1. NiAl(110) on Mo2C(101) (ζ-Fe2N structure): ML-r²SCAN+rVV10 (remark: this method failed a lab check) reversible work per unit area to separate the interface into two free surfaces 3.3 J/m²
2. CaFrN (Cmmm): ML-r²SCAN, quasi-harmonic to first order mean linear thermal expansion coefficient at 300 K from r2SCAN 21 ×10⁻⁶ K⁻¹